Output of a DFT surrogate for known or invented materials (not first-principles results).

We ran ML-r²SCAN+rVV10 with HSE06 band edges on the Cu3Au(111)–1L-WSSe (Se side down) interface (remark: this method failed a lab check) and found that its n-SBH is 0.9 eV.

When LiCuSiS3 in Cc is calculated with ML-r²SCAN and r²SCAN+rVV10, the ε_∞ is 5.7.

We ran ML-r²SCAN with HSE06's shift on amorphous Al0.65Ca0.35O1.33 (remark: a learned potential made the glass; this method failed a lab check) and found that its estimated optical band gap (Tauc) is 5.4 eV.

We ran ML-r2SCAN meta-GGA on tetragonal LaSmSiO5 in I4/mmm, No. 139 and found that its conduction-band effective mass is 1.2 m_e.